Re/Si(111) Schottky junction, with Ti segregation
functional: ML-r2SCAN with HSE06 band edges
remark: this method failed a lab check
Schottky barrier Φn: 0.52 eV

La2Sn (P-62m)
functional: ML-r²SCAN
electron-phonon resistivity at 300 K: 149 μΩ-cm

ScPdCuZn (I-4m2)
functional: ML-r²SCAN
predicted band-gap energy: 0.00 eV

Hf28.4Si8O45.2N18.4 glass
functional: ML-r2SCAN+rVV10
remark: a learned potential made the glass
formation energy: -2.93 eV per atom